crystal & functional & remark & electron barrier from the first layer into the second layer [eV] \\
\hline
Si₀.₈₇₅Sn₀.₁₂₅/GaP₀.₇₅Sb₀.₂₅ interface, coherently strained to (001)-oriented AlAs₀.₂₅P₀.₇₅ & ML-HSE06 + spin-orbit coupling & this method failed a lab check & 0.53 \\
AlAs₀.₆₂₅P₀.₃₇₅/Zn₀.₃₁₂₅Cd₀.₂₅Mg₀.₄₃₇₅S interface, coherently strained to (001)-oriented In₀.₇₇Ga₀.₂₃As & ML-HSE06 + spin-orbit coupling & this method failed a lab check & 0.11 \\
Mg₀.₁₂₅Zn₀.₈₇₅O/In₀.₃₁₂₅Al₀.₂₅Ga₀.₄₃₇₅N interface, coherently strained to (0001)-oriented GaN & ML-HSE06 + spin-orbit coupling & this method failed a lab check & -0.35 \\
Si₀.₇₁₈₇₅Ge₀.₂₈₁₂₅/Si₀.₀₃₁₂₅Ge₀.₉₆₈₇₅ interface, coherently strained to (001)-oriented Si & ML-HSE06 + spin-orbit coupling & this method failed a lab check & 0.29 \\
In0.5Ga0.5As0.9375Sb0.0625/CdS0.6875Se0.3125 on In0.625Al0.375As(001) & ML-HSE06 + spin-orbit coupling & this method failed a lab check & 0.08 \\
In0.3125Ga0.6875As/In0.25Al0.625Ga0.125As0.1875P0.8125 on Si0.625Ge0.375(001) & ML-HSE06 + spin-orbit coupling & this method failed a lab check & 0.24 \\
Zn₀.₆₈₇₅Mg₀.₃₁₂₅S₀.₆₂₅Te₀.₃₇₅/In₀.₀₆₂₅Al₀.₉₃₇₅As₀.₅₆₂₅P₀.₄₃₇₅ interface, coherently strained to (001)-oriented GaP & ML-HSE06 + spin-orbit coupling & this method failed a lab check & -0.29 \\
In₀.₂₅Ga₀.₇₅As/Si₀.₈₇₅Ge₀.₁₂₅ interface, coherently strained to (110)-oriented Si & ML-HSE06 + spin-orbit coupling & this method failed a lab check & -0.04 \\